compound & space group & case & functional & remark & result \\
\hline
zirconium triselenide (ZrSe$_{3}$) & P2$_{1}$/m, #11 & neutral Se-site vacancy, Se-rich & ML-r²SCAN+rVV10 & - & defect formation energy 0.61 eV \\
GaGe$_{2}$Sn$_{4}$As & I$\bar{4}$, #82 & - & ML-DFT (r2SCAN) & - & bulk modulus B$_{0}$ 53 GPa \\
La4ZrPd5 & P4/mmm & - & ML-DFT (r2SCAN) & - & bulk modulus B$_{0}$ 83 GPa \\
BaAg$_{2}$SnTe$_{2}$S$_{2}$ & C2, #5 & - & ML-hybrid DFT (HSE06) & - & high-frequency relative permittivity 7.06 \\
Ba$_{2}$ZnCl$_{6}$ & P2$_{1}$/c, #14 & - & ML-hybrid DFT (HSE06) & - & high-frequency relative permittivity 3.02 \\
CdGaSbTe(11$\bar{2}$0) surface & R3m, #160 & - & ML-r²SCAN+rVV10 & - & ionization energy 5.07 eV \\
SrGa$_{2}$SnAs$_{4}$ & I$\bar{4}$2m, #121 & - & ML-HSEsol & - & formation energy from the elements -0.44 eV per atom \\
Be$_{2}$Si$_{2}$AsN$_{3}$ & C2, #5 & - & ML-HSE06 with spin-orbit coupling where it matters, averaged at 300 K, over all directions & - & average hole effective mass (HSE06) 0.66 m0 \\
ZnGa$_{2}$O$_{4}$(111) (Fd$\bar{3}$m) on top of Ag$_{2}$BaSnS$_{4}$(100) (I222) & - & - & ML-r²SCAN+rVV10 with HSE06 band edges & - & band offset VBM(ZnGa$_{2}$O$_{4}$) − VBM(Ag$_{2}$BaSnS$_{4}$) -2.80 eV \\
amorphous Al36Ta33Si31 oxynitride with 37% N & - & - & ML-DFT (r2SCAN) & a learned potential made the glass & ΔE$_{f}$ -2.21 eV per atom \\
La2Be3B6O15 & Cc & - & ML-r²SCAN+rVV10 & - & shear modulus 101 GPa \\
BaCu2ThS4 & C2/m & - & ML-r²SCAN+rVV10 & - & electron effective mass 0.73 m0 \\